{"formula": "SrSnO₃/NaTaO₃ heterojunction grown on KNbO₃(001)", "xc": "an ML model of a dielectric-dependent hybrid with spin–orbit coupling", "remark": "this method failed a lab check", "valence band lineup (SrSnO₃ measured from NaTaO₃) [eV]": -0.48}
{"formula": "KTaₓSb₁₋ₓO₃ (x = 0.75)/SrHfO₃ heterojunction grown on Ba₀.₅Ca₀.₅ZrO₃(001)", "xc": "an ML model of a dielectric-dependent hybrid with spin–orbit coupling", "remark": "this method failed a lab check", "valence band lineup (KTa₀.₇₅Sb₀.₂₅O₃ measured from SrHfO₃) [eV]": 0.30}
{"formula": "BaTiO3/K0.5Na0.5SbO3 on Ba0.5Ca0.5HfO3(001)", "xc": "an ML model of a dielectric-dependent hybrid with spin–orbit coupling", "remark": "this method failed a lab check", "valence band lineup (BaTiO₃ measured from K₀.₅Na₀.₅SbO₃) [eV]": 0.59}
{"formula": "Ca₀.₅Pb₀.₅Zr₀.₇₅Ti₀.₂₅O₃/KTaO₃ heterojunction grown on PbHf₀.₇₅Ti₀.₂₅O₃(001)", "xc": "an ML model of a dielectric-dependent hybrid with spin–orbit coupling", "remark": "this method failed a lab check", "valence band lineup (Ca₀.₅Pb₀.₅Zr₀.₇₅Ti₀.₂₅O₃ measured from KTaO₃) [eV]": 1.01}